Li₃Ga₇ in R3̄m, (0001) facet by ML-RPBE => adsorption energy of OH by RPBE -0.7 eV
chalcopyrite CdSiSb₂, (1 1 2) facet by ML-RPBE => adsorption energy of N by RPBE 0.3 eV
Pd₃Ag₄ in R3̄m, (0001) facet by ML-RPBE => adsorption energy of Cl by RPBE -0.3 eV
ErDyBi2 in P4/nmm, (102) surface by ML-RPBE => adsorption energy of H by RPBE 0.4 eV